Surrogate-model predictions

estimated r2SCAN+rVV10 predicts that P-31m Ta2N(10-10) on Pm-3m TmTl(110) has an ideal work of separation of 3.03 J m⁻².
estimated r2SCAN+rVV10 predicts that P63/mmc Zn(10-10) on P63/mmc BaAgSb(10-10) (remark: this method failed a lab check: work of separation) has an ideal work of separation of 1 J m⁻².
estimated r2SCAN+rVV10 gives Pnma SrNbO3(010) on F-43m TiCoSb(100) (remark: this method failed a lab check: work of separation) an ideal work of separation of 2.21 J m⁻².
estimated r2SCAN+rVV10 gives I4/mmm TiAl3(001) on Pnma ThS2(100) (remark: this method failed a lab check: work of separation) an ideal work of separation of 1.62 J m⁻².
estimated r2SCAN+rVV10 predicts that Im-3m V(100) on Fm-3m Pd(110) has an ideal work of separation of 5.02 J m⁻².
estimated r2SCAN+rVV10 predicts that Fm-3m Al(100) on Pnma TiB(101) has an ideal work of separation of 3.5 J m⁻².
estimated r2SCAN+rVV10 predicts that I41/amd YSi2(101) on P42/mnm CrO2(100) has an ideal work of separation of 2.63 J m⁻².
estimated r2SCAN+rVV10 gives Pm-3m NdZn(111) on P-6m2 GaSe(0001) (remark: this method failed a lab check: work of separation) an ideal work of separation of 1.32 J m⁻².
estimated r2SCAN+rVV10 gives R-3m NaInS2(10-14) on R-3m Ba2PCl(01-12) an ideal work of separation of 0.46 J m⁻².
estimated r2SCAN+rVV10 gives P63mc PbI2(0001) [4H polytype] on R-3m AgScO2(01-12) an ideal work of separation of 0.29 J m⁻².
estimated r2SCAN+rVV10 gives Pm-3m ZrRu(100) on Fm-3m Au(111) an ideal work of separation of 3.71 J m⁻².
estimated r2SCAN+rVV10 gives Pnma PtGe(001) on I41md NbAs(103) an ideal work of separation of 1.68 J m⁻².
estimated r2SCAN+rVV10 predicts that P63/mmc Cr2AlC(0001) on Fm-3m YH2(110) has an ideal work of separation of 2.03 J m⁻².
estimated r2SCAN+rVV10 gives Fd-3m Bi2Ru2O7(111) on Im-3m K(100) an ideal work of separation of 1.77 J m⁻².
estimated r2SCAN+rVV10 predicts that Pm-3m TmAu(111) on P42/mnm FeGa3(111) (remark: this method failed a lab check: work of separation) has an ideal work of separation of 2.65 J m⁻².
estimated r2SCAN+rVV10 predicts that I41/amd Mo2N(001) on P42/mnm CrO2(100) has an ideal work of separation of 2.81 J m⁻².
estimated r2SCAN+rVV10 gives Fd-3m LuRh2(111) on I4/mmm In(101) an ideal work of separation of 2.72 J m⁻².
estimated r2SCAN+rVV10 predicts that Pm-3m LuMg(110) on R-3m BaSiF6(11-20) (remark: this method failed a lab check: work of separation) has an ideal work of separation of 0.71 J m⁻².
estimated r2SCAN+rVV10 predicts that P6/mmm LaCu2(10-10) on Fm-3m SrF2(110) (remark: this method failed a lab check: work of separation) has an ideal work of separation of 0.99 J m⁻².
estimated r2SCAN+rVV10 gives Ir(001)/Si3N4(10−10) (β-silicon nitride structure) (remark: this method failed its lab check) an ideal work of separation of 2.94 J m⁻².
estimated r2SCAN+rVV10 predicts that Mo(110)/Mg-ended MgB2(0001) (aluminium diboride type) (remark: this method has passed no lab check, and failed one on pairs that react) has an ideal work of separation of 3.13 J m⁻².
estimated r2SCAN+rVV10 predicts that R-3m KYS2(10-11) on P42/mnm SnO2(100) has an ideal work of separation of 0.67 J m⁻².
estimated r2SCAN+rVV10 gives Fd-3m YIr2(110) on P-6m2 ZrTe(10-10) an ideal work of separation of 2.09 J m⁻².
estimated r2SCAN+rVV10 predicts that R-3m PdCoO2(01-12) on Im-3m Ta(110) has an ideal work of separation of 4.3 J m⁻².